Estimates, from a fitted model

ML-estimated bulk modulus K [GPa]
BaMo2O7: 43
K2CuO2: 44
cubic Eu0.01Ba0.99 (Fm-3m): 9
Tm7Ni2Te2: 62
AlSiSn: 67
Sr1.92Ba0.08VO4: 130
ordered Sr0.5Ca0.5Se: 49
RbSr2Co2F9: 58
MgGa1.27Al0.73O4: 190
Ir0.27Rh0.73: 290
Ta0.16Nb0.84: 170
HfAl2O5: 180
BaMg2Al2N4: 120
Sc0.19Zr0.5F3.81: 22
Tm6ZrO11: 160
VO3: 51
MnRhS: 100
LuN2: 180
La3Cr2Fe2Ge3F33: 46
Ba0.6La0.4FeO2.833: 140
Ti2SnTe: 90
Rb4Hf3Te14: 24
Ca1.01Sn0.61Zr0.4Fe0.01Si0.98O5: 130
Ca2Sc3Al7Ni12: 120